Approximate values from a learned model for real and hypothetical materials (not simulated directly).

ML-r²SCAN with HSE06 band edges predicts that a hydrogen interstitial defect (H$_{\mathrm{i}}$) in double perovskite Ba$_{2}$InSbO$_{6}$ (remark: further charges may be stable) has a donor level (+/0) above E$_{v}$ of 2.6 eV.